## LaTa3O9 in P21/m, No. 11
ML-DFT (r2SCAN) results
elastic constant (C13): 98 GPa

## AgCa2Sn in Pmmm, No. 47
ML-DFT (r2SCAN) results
reflectance (633 nm): 55.2 %